| compound | symmetry | functional | shear modulus of elasticity [GPa] |
|---|---|---|---|
| rhombohedral Pt2Sn5Ni2Mg | R3m, rhombohedral | ML-LDA | 40.4 |
| triclinic HfTaZrBO8 | P1, triclinic | ML-r2SCAN | 102 |